Surrogate-model predictions

{"formula": "tetragonal TiAl (101) on top of cubic Mg2Si (111)", "xc": "ML-predicted r²SCAN+rVV10", "remark": "this method failed a lab check: work of separation", "work of separation [J/m²]": 1.49}
{"formula": "Ca (001)/LiF (110) stack", "xc": "ML-predicted r²SCAN+rVV10", "remark": "this method failed a lab check: a work of adhesion's change between two substrates", "work of separation [J/m²]": 0.58}